Surrogate-model predictions

According to estimated r2SCAN+rVV10, Pm-3n Mo₃Ge (100) on Fm-3m AcH₂ (111) has a work of interfacial separation of 2.19 J/m2.
At the estimated r2SCAN+rVV10 level, Pm-3m ScAl₃ (110) on P-6m2 TaN (10-10) shows a work of interfacial separation of 2.57 J/m2.
According to estimated r2SCAN+rVV10, P6₃/mmc MgMoN₂ (0001) on R-3m B (10-11) has a work of interfacial separation of 2.18 J/m2.
According to estimated r2SCAN+rVV10, Cmcm Hf₃AlN (010) on Im-3m Na (110) has a work of interfacial separation of 1.32 J/m2.
At the estimated r2SCAN+rVV10 level, Pbcn FeAl₃Si₂ (110) on Fd-3m ScNi₂ (111) shows a work of interfacial separation of 4.2 J/m2.
At the estimated r2SCAN+rVV10 level, Fm-3m ThSe (100) on R32 Ni₃Se₂ (10-11) shows a work of interfacial separation of 2 J/m2.
At the estimated r2SCAN+rVV10 level, Fm-3m NaCl (110) on F-43m ScPdSb (110) shows a work of interfacial separation of 0.52 J/m2.
At the estimated r2SCAN+rVV10 level, R-3m MoB₂ (10-14) on P6₃/mmc Cd (0001) shows a work of interfacial separation of 1.78 J/m2.
According to estimated r2SCAN+rVV10, Pnma Sr3GeO(100) on Ama2 Sr2GeSe4(100) has a work of interfacial separation of 1.35 J/m2.
According to estimated r2SCAN+rVV10, Fm-3m ZrC (100) on I4₁md NbP (001) has a work of interfacial separation of 5.21 J/m2.
According to estimated r2SCAN+rVV10, Pmmn Cu₃Sn (001) on Pnma PtSi (011) has a work of interfacial separation of 1.89 J/m2.
At the estimated r2SCAN+rVV10 level, Fm-3m GeTe(100) on P-3m1 BaMg2P2(10-11) shows a work of interfacial separation of 0.76 J/m2.
At the estimated r2SCAN+rVV10 level, Fddd RuAl₂ (101) on R-3 ZnPtF₆ (01-12) shows a work of interfacial separation of 1.86 J/m2.
At the estimated r2SCAN+rVV10 level, Pm-3n Mo₃Ga (100) on R-3 Mo₃Te₄ (10-11) shows a work of interfacial separation of 2.38 J/m2.
According to estimated r2SCAN+rVV10, P6₃/mcm Sc₅Ge₃ (10-10) on P6₃/m Si₃N₄ (10-10) (remark: this method failed a lab check: work of separation) has a work of interfacial separation of 3.82 J/m2.
According to estimated r2SCAN+rVV10, Cu(001) on Al2SiO5(101) (andalusite structure) (remark: this method failed a lab check: a work of adhesion's change between two substrates) has a work of separation (WoS) of 0.85 J/m2.
At the estimated r2SCAN+rVV10 level, R-3m MoB2(10-14) on Fm-3m Ir2P(100) shows a work of interfacial separation of 4.88 J/m2.
At the estimated r2SCAN+rVV10 level, Pm-3m ScAl3(110) on Pm-3m CsBr(110) (remark: this method failed a lab check: work of separation) shows a work of interfacial separation of 0.77 J/m2.
According to estimated r2SCAN+rVV10, Pm-3m SrTiO₃ (100) on F-43m YNiBi (110) has a work of interfacial separation of 1.53 J/m2.
According to estimated r2SCAN+rVV10, Fm-3m Rh2P(111) on R-3m Sr2NI(0001) (remark: this method failed a lab check: work of separation) has a work of interfacial separation of 0.43 J/m2.
According to estimated r2SCAN+rVV10, Pm-3m LaMg(110) on P63/mmc Nb4AlC3(0001) has a work of interfacial separation of 2.79 J/m2.
According to estimated r2SCAN+rVV10, Fm-3m Pb (111) on I4₁/amd Mo₂N (001) has a work of interfacial separation of 1.84 J/m2.
At the estimated r2SCAN+rVV10 level, Fm-3m NiSi₂ (110) on R3c BiFeO₃ (11-20) (remark: this method failed a lab check: work of separation) shows a work of interfacial separation of 2.11 J/m2.
According to estimated r2SCAN+rVV10, P-3m1 SrZn2As2(0001) on P-6m2 InSe(0001) has a work of interfacial separation of 0.48 J/m2.